# Values estimated by a neural network (not calculations)

| Compound | Space group | System | Functional | Remark | Result |
|---|---|---|---|---|---|
| K2RbLiCo2Cl8 | P-3m1, no. 164 | - | ML-DFT-HSE06 | - | predicted Eg 4.6 eV |
| BaLaAuTe3 | Pnma | - | ML-r²SCAN+rVV10 | - | electron effective mass m* 0.7 m_0 |
| SrCuGaP2 | P2_1/c, no. 14 | P(Sr) defect | ML-r²SCAN with HSE06 band edges | further charges may be stable | charge-state transition level (+1/0) referenced to the VBM 0.2 eV |
| Ti2CuAu2 | C2/m | - | ML-DFT-r2SCAN | - | predicted Eg 0.0 eV |
| a-Hf0.71Ge0.29O2 | - | - | ML-r²SCAN+rVV10 | a learned potential made the glass | mass per unit volume 7.9 g/cm³ |
| CaAl2Te4 | Cccm, no. 66 | - | ML-r²SCAN+rVV10 | - | formation energy from the elements -0.9 eV per atom |
| NiPdAu | P4/nmm, no. 129 | (103) surface plane | ML-DFT-r2SCAN | - | electron work function 5.0 eV |
| a-SiZrOxNy (Si:Zr = 72:28, O:N = 51:49) | - | - | ML-DFT-r2SCAN | a learned potential made the glass | static dielectric constant 11 |
| TiGeRuO6 | Pc, no. 7 | - | ML-DFT-HSE06 | - | predicted Eg 1.8 eV |
| Ga impurity in Ru at T = 600 K | - | - | ML-DFT-r2SCAN | - | intergranular segregation free energy -0.5 eV |
| amorphous SiO2/HfO2 with an oxide layer of 75% Ca and 25% Na | - | - | ML-DFT-r2SCAN | a learned potential made the glass; this method failed a lab check; the HfO2 is largely crystalline | ΔVt -1.10 V |
| Ti3P4 | Pnma, no. 62 | - | ML-DFT-r2SCAN | - | B0 132 GPa |